Estimates, from a fitted model

# ML-estimated thermal expansion coefficient [10⁻⁶ K⁻¹]; ML-estimated volume per atom [Å³]; ML-estimated bulk modulus K [gigapascals]
La0.6Y0.4 is 8 35.4 32.1
Cu0.93Cd2.15In0.93Se3.68S0.32 is 7.0 26.0 52
CaCO2 is 14 13.57 62
Mg0.92Mn0.08Cl2 is 22 22.4 27.0
Al2Na3As3 is 23 23.2 34.4
GeC is 3.4 11.92 198
PrB2Ir2C is 7.2 12.86 226
MnFe0.68Co1.32O4 is 11 10.27 171